Within ML-r2SCAN+D3, Si$_{25}$As$_{13}$Te$_{41}$Se$_{21}$ glass (at.%) (remark: a learned potential made the glass) is found to have an energy of formation (E$_{form}$) of -0.07 eV atom⁻¹. amorphous As92Al8 oxynitride with 30% N was studied in ML-r2SCAN meta-GGA (remark: a learned potential made the glass), where its energy of formation (E$_{form}$) equals -1.41 eV atom⁻¹. Within ML-r2SCAN meta-GGA, Si$_{0.59}$Al$_{0.15}$Y$_{0.13}$La$_{0.13}$O$_{1.26}$N$_{0.36}$ glass (remark: a learned potential made the glass) is found to have an energy of formation (E$_{form}$) of -2.72 eV atom⁻¹. As$_{25}$Te$_{20}$Se$_{55}$ glass (at.%) was studied in ML-r2SCAN+D3 (remark: a learned potential made the glass), where its energy of formation (E$_{form}$) equals 0.03 eV atom⁻¹.